Machine-learning estimates, not calculations

Calculations on a pair made of Sr replacing Sc and Nb replacing Sc in cubic Sc2O3 with estimated HSE06 yield a binding energy (positive if they attract) (Nb_Sc(+2) + Sr_Sc(0) → Nb_Sc–Sr_Sc(+2)) of 0.24 eV.
With estimated HSE06, we obtain for B on Si's site next to F on Si's site in 4H-SiC in P63mc a binding energy (positive if they attract) (between neutral defects) of 2.64 eV.
With ML-estimated HSE06, we obtain for La on Al's site next to interstitial Ni in alpha-Al2O3 in R-3c a binding energy (positive if they attract) (La_Al(0) + Ni_i(+1) → La_Al–Ni_i(+1)) of 0.3 eV.
Calculations on a pair made of Zn replacing Ga and As replacing Ga in β-Ga2O3 with ML-HSE06 yield a binding energy (positive if they attract) (Fermi level at the host's own trapped hole's level) of -0.08 eV.
Calculations on a pair made of the Ni interstitial and the Na interstitial in wurtzite BeO in #186 with ML-predicted HSE06 yield a binding energy (positive if they attract) (Na_i(+1) + Ni_i(0) → Na_i–Ni_i(+1)) of 0.21 eV.
Calculations on a pair made of P replacing Si and Fe replacing Si in alpha-quartz SiO2 with ML-predicted HSE06 yield a binding energy (positive if they attract) (Fe_Si(-1) + P_Si(-1) → Fe_Si–P_Si(-2)) of -0.04 eV.
Calculations on a pair made of Ta replacing B and Ba replacing B in c-BN with ML-HSE06 yield a binding energy (positive if they attract) (between neutral defects) of 3.52 eV.
With estimated HSE06, we obtain for a pair made of the Na interstitial and Re replacing Zr in monoclinic ZrO2 a binding energy (positive if they attract) (between neutral defects) of 0.84 eV.